Estimates, from a fitted model

ML-estimated energy gap [eV]
Ge0.6Ba0.4Se, 1.7
P63/mmc Br0.1Cl0.9, 3.0
Cu0.59Li0.41GaO2, 2.7
KN9Zr7, 1.9
monoclinic In2S6SiTl2 (Cc), 2.6
Ni0.2Sr1.8ZnWO6, 3.5
CdS5Si2, 3.6
CoAgS2, 1.0
Ba3Nd0.04Lu3.96O9, 5.1
Cu0.68Ag0.3Al0.7Ge0.3Te2, 1.0
Ca0.95Sr0.05Zn2N2, 1.9
Ag1.5Na0.5WO4, 3.2
Na2Nd2As2S9, 2.4
Gd2NiO6Pd, 1.6
CaYH5S5O18, 7.3
Rb6BeSi6Hg9S25, 2.8